Surrogate-model predictions

According to surrogate HSE06, a single Al atom replacing Si paired with the Ca_Zr substitutional defect at nearest-neighbour distance in zircon, ZrSiO4 has a complex binding energy for total charge -1 of 0.33 eV. According to ML-predicted HSE06, the Ga_Ge-Ti_Ge pair in germanium has a binding energy with pair and constituents neutral of -0.02 eV.